Machine-learning estimates, not calculations

Calculations on the Cr interstitial [+2] in GeO2 (rutile) with ML-predicted HSE06 yield an energy barrier for diffusion (excluding formation) of 0.95 eV.
Calculations on Ti interstitial in the +1 charge state in SiC (3C) with estimated HSE06 yield a migration energy of 2.48 eV.
Calculations on Li interstitial with charge +1 in WS2 (P63/mmc) (bulk 2H) with estimated r2SCAN yield a migration barrier of 0.61 eV.
With ML-estimated r2SCAN, we obtain for Cd substituting Ga and migrating via a Ga vacancy in the -4 charge state in GaP (zinc-blende) a migration barrier of 2.11 eV.
With surrogate HSE06, we obtain for the Nb_Al–V_Al complex carrying total charge -1 in Al2O3 (R-3c) (corundum) a migration barrier of 2.74 eV.
Calculations on Ta substituting Ca and migrating via a Ca vacancy [-2] in CaF2 (fluorite-type) with ML-r2SCAN yield a migration barrier of 2.46 eV.
Calculations on vacancy-mediated Ti_C (V_C partner) in charge state +2 in C (diamond-cubic) with estimated r2SCAN yield a migration energy of 8.92 eV.
With surrogate HSE06, we obtain for S(O) diffusing via V(O) with charge +2 in SnO (P4/nmm) (tetragonal) a migration barrier of 1.57 eV.